crystal & space group & system & functional & remark & result \\
\hline
triclinic Ca$_2$Mn$_8$AlGaPb$_{14}$O$_{35}$ & P1 & - & ML-r2SCAN+U & - & electron effective mass 1.99 m_e \\
amorphous Si$_{0.5}$Ta$_{0.33}$Sr$_{0.17}$O$_{1.995}$ & - & - & ML-DFT (r2SCAN) & a learned potential made the glass & formation energy -3.02 eV atom⁻¹ \\
orthorhombic YWN$_3$ & Pna2$_1$ & - & ML-r2SCANh & - & ε$_{inf}$ 9.6 \\
B2 DyZn(211) surface & - & - & ML-DFT (r2SCAN) & - & WF 3.30 eV \\
SrSn$_{0.5}$Ti$_{0.5}$O$_3$/BiAlO$_3$ heterojunction, strained to Ba$_{0.5}$Pb$_{0.5}$TiO$_3$ (001) & - & - & an ML model of a dielectric-dependent hybrid + SOC & this method failed a lab check & valence band discontinuity ΔE$_v$ (positive if higher in SrSn$_{0.5}$Ti$_{0.5}$O$_3$) -0.92 eV \\
La3Mo4O16F & P-1 & Ti on La's site & ML-hybrid DFT (HSE06) & further charges may be stable & acceptor ionization energy (0/1-) 4.93 eV \\
orthorhombic Na$_2$ScIn$_3$F$_8$(001) surface & Imma & - & ML-DFT (r2SCAN) & - & ionization potential 5.19 eV \\
monoclinic Rb$_2$RuBr$_6$ & Cc & - & ML-r2SCAN and r2SCAN+rVV10 & - & static ε$_r$ 7.3 \\